To the reader: each result here is what a machine-learned model estimates the named functional would give, not a calculation or measurement. Some random noise has been added.

The value we adopt for the ML-estimated HSE06 neutral-pair binding energy of SiGe, ordered as zinc blende (the real alloy is random) containing the Pd-on-Si substitution and C substituting for Si as nearest neighbours is 0.29 eV.
If you need the pair binding energy (neutral charge states, negative if unbound) for substitutional F on the Si site paired with the Ag-on-Si substitution at nearest-neighbour distance in silicon, ML-estimated HSE06 gives 2.6 eV.
The sequential binding energy (energy with which the preformed neutral cluster holds one further neutral interstitial) that ML-estimated HSE06 assigns to the complex formed when an extra Mo atom between lattice sites joins a vacancy decorated with three B on adjacent substitutional sites in Si (Fd-3m) is 3.62 eV.
We consider Zn at an interstitial site as a nearest neighbour of the Ta interstitial in SiGe, ordered as zinc blende (the real alloy is random), for which the ML-estimated HSE06 pair binding energy (neutral charge states, negative if unbound) is about 1.0 eV.
If ML-estimated HSE06 is used for a single C3ZnV defect in silicon, the resulting overall cluster binding energy (all species neutral, positive when more stable than the fully separated parts) is 3.0 eV.
For Cu on the Si sublattice with substitutional Co on the Si site as its nearest neighbour in SiGe, ordered as zinc blende (the real alloy is random), the ML-estimated HSE06 defect binding energy (pair and separate parts all uncharged, positive means bound) is 0.2 eV.
